{"formula": "VB on InAlAs2(001)", "xc": "ML-r2SCAN with HSE06 band edges", "remark": "this method failed a lab check", "φ_Bn [eV]": 0.59}
{"formula": "AlZn4SiS7", "sg": "Cc", "xc": "ML-r2SCAN meta-GGA", "B_0 [GPa]": 60}
{"formula": "LaPb3 (110) [Pm-3m]/MgO (100) [Fm-3m] stack", "xc": "ML-r2SCAN+rVV10 with HSE06 band edges", "remark": "this method failed a lab check", "φ_Bn [eV]": 2.58}
{"formula": "CaF2-type NiSi2", "case": "(111) slab", "xc": "ML-r2SCAN meta-GGA", "DFT-r2SCAN adsorption energy of atomic oxygen [eV]": -0.01}
{"formula": "TaIrP", "sg": "Pnma", "case": "(012) surface", "xc": "ML-r2SCAN meta-GGA", "surface energy γ [J/m²]": 1.75}
{"formula": "Sr6Sc2Al4O15", "sg": "No. 13", "xc": "ML-r2SCAN meta-GGA", "r2SCAN electronic dielectric constant": 3.37}
{"formula": "amorphous HfSiO4 with a HfZr metal gate", "xc": "ML-r2SCAN meta-GGA", "remark": "a learned potential made the glass", "ideal work of separation with unrelaxed surfaces [J/m²]": 2.95}
{"formula": "RaHf(RhO3)2", "sg": "No. 148", "case": "(0001) slab, from the bulk band edges", "xc": "ML-HSE06 hybrid DFT", "IP [eV]": 3.01}
{"formula": "amorphous Al2O3 with a crystalline MoVN2 metal gate, interfacial oxygen 2 nm⁻²", "xc": "ML-r2SCAN meta-GGA", "remark": "a learned potential made the glass; this method failed a lab check", "gate electrode EWF [eV]": 4.60}
{"formula": "NaAt", "sg": "No. 225", "case": "300 K", "xc": "ML-r2SCAN+rVV10", "k_L (no isotope scattering) [W/m·K]": 1.62}
{"formula": "Pb3ZrTi2O9", "sg": "No. 8", "case": "Nb on the Zr site (Nb_Zr)", "xc": "ML-DD-RSH-CAM", "remark": "further charges may be stable", "(+/0) charge transition level above the VBM [eV]": 3.24}
{"formula": "amorphous Al21.5Mg18Ti3.4O57.1", "xc": "ML-r2SCAN with HSE06's shift", "remark": "a learned potential made the glass; this method failed a lab check", "estimated optical gap E_opt from Tauc extrapolation [eV]": 4.56}